Nb2TaTc4C3 (I4/mmm) was studied in ML-DFT (r2SCAN), where its predicted band gap Eg equals 0.00 eV.